Surrogate-model predictions

baddeleyite-type HfO$_2$, Mg$_\text{Hf}$–O$_\text{i}$ center
functional: surrogate HSE
pairing energy for Mg$_\text{Hf}^{×}$ + O$_\text{i}^{×}$ → (Mg$_\text{Hf}$-O$_\text{i}$)$^{×}$ (energy cost of separating the pair): 1.41 eV